Rough figures, taken from calculations and perturbed at random

α-quartz SiO2 [P3_221, #154], Li_{i}–C_{Si} pair by approximate DFT-HSE06 (remark: C_Si–Li_i can rearrange into a lower defect) => pair binding energy (positive means attraction) for p-type limit, E_F = E_v -0.85 eV
rhombohedral LaAlO3 [R-3c], Hf on Al's site next to N on O's site by approximate DFT-HSE06 => pair binding energy (positive means attraction) for neutral defects 3.93 eV
fluorite-type CaF2, diffusion of interstitial K, 1+ charge state by approximate DFT-r2SCAN => 3D migration barrier 2.28 eV
InP, Vac_{P}–Si_{In} pair by approximate DFT-HSE06 => pair binding energy (positive means attraction) for neutral defects 0.86 eV
GaAs, Ga_{As}–C_{As} pair by approximate DFT-HSE06 => pair binding energy (positive means attraction) for C_{As}¹⁻ + Ga_{As}²⁻ → (C_{As}-Ga_{As})³⁻ -0.94 eV
CdTe [F-43m], H migration by the interstitial mechanism, zinc-blende, charge +1 by approximate DFT-r2SCAN => 3D migration barrier 0.76 eV
ordered Hf0.5Zr0.5O2 [Pc, #7], H_{i}–Vac_{O} pair, compositionally ordered alloy by approximate DFT-HSE06 (remark: the atom fills the vacancy) => pair binding energy (positive means attraction) for E_F = E_v + E_g/2 0.66 eV
argutite (GeO2), As_{Ge}–As_{Ge} pair by approximate DFT-HSE06 => pair binding energy (positive means attraction) for As_{Ge}¹⁺ + As_{Ge}¹⁺ → (As_{Ge}-As_{Ge})²⁺ -0.06 eV
GaN, Be_{i}–B_{Ga} pair by approximate DFT-HSE06 => pair binding energy (positive means attraction) for B_{Ga}⁰ + Be_{i}²⁺ → (B_{Ga}-Be_{i})²⁺ 1.06 eV
zircon-type HfSiO4, P_{Si}–N_{O} pair by approximate DFT-HSE06 => pair binding energy (positive means attraction) for neutral defects 5.16 eV
2H-MoS2 [P63/mmc], N on S's site next to interstitial H by approximate DFT-HSE06 => pair binding energy (positive means attraction) for N_{S}¹⁻ + H_{i}¹⁺ → (N_{S}-H_{i})⁰ 3.13 eV
HfO2 [Pca21], La on Hf's site next to Mg on Hf's site by approximate DFT-HSE06 (remark: the host may rearrange around Mg_Hf(+1)) => pair binding energy (positive means attraction) for La_{Hf}¹⁻ + Mg_{Hf}¹⁺ → (La_{Hf}-Mg_{Hf})⁰ 1.15 eV
zinc-blende SiGe [F-43m], P on Si's site next to a vacancy of Ge, an ordered alloy by approximate DFT-HSE06 (remark: P_Si–v_Ge(-2) can rearrange into a lower defect; P_Si(+1) can rearrange into a lower defect; v_Ge(-3) can rearrange into a lower defect) => pair binding energy (positive means attraction) for P_{Si}¹⁺ + Vac_{Ge}³⁻ → (P_{Si}-Vac_{Ge})²⁻ 1.53 eV
2H-WS2, Vac_{S}–Cl_{S} pair by approximate DFT-HSE06 => (0/1-) charge transition level above the VBM 1.11 eV
AlN, Ca_{Al}–B_{Al} pair by approximate DFT-HSE06 => (1+/0) charge transition level below the CBM 5.31 eV
β-Ga2O3 [C2/m], S on O's site next to interstitial H by approximate DFT-HSE06 => pair binding energy (positive means attraction) for neutral defects -0.21 eV
MgO [Fm-3m], Na on Mg's site next to Ti on Mg's site by approximate DFT-HSE06 => pair binding energy (positive means attraction) for neutral defects 4.97 eV
orthorhombic YF3, diffusion of interstitial Ga, 1+ charge state by approximate DFT-r2SCAN => ΔE_m ([0 1 0] direction) 0.41 eV
sapphire (Al2O3), Zr_{Al}–Ca_{Al} pair by approximate DFT-HSE06 => pair binding energy (positive means attraction) for Ca_{Al}¹⁻ + Zr_{Al}⁰ → (Ca_{Al}-Zr_{Al})¹⁻ 0.28 eV
Si2N2O [Cmc21], Al on Si's site next to B on Si's site by approximate DFT-HSE06 => pair binding energy (positive means attraction) for Al_{Si}¹⁻ + B_{Si}¹⁻ → (Al_{Si}-B_{Si})²⁻ -0.73 eV
TaC [Fm-3m], O migration by the vacancy mechanism, rock-salt, on C's site, paired with a vacancy of C by approximate DFT-r2SCAN => 3D migration barrier 3.05 eV
ZnTe, diffusion of interstitial Br, 1+ charge state by approximate DFT-r2SCAN (remark: The final single points moved r2SCAN's barrier by -0.15 eV, so it depends on the k-points, or on which electronic state a run finds) => 3D migration barrier 0.76 eV
bixbyite Y2O3, diffusion of interstitial Cl, 1- charge state by approximate DFT-r2SCAN => 3D migration barrier 1.79 eV
4H-SiC, Ga_{Si}–F_{C} pair by approximate DFT-HSE06 => pair binding energy (positive means attraction) for F_{C}¹⁺ + Ga_{Si}¹⁻ → (F_{C}-Ga_{Si})⁰ 1.73 eV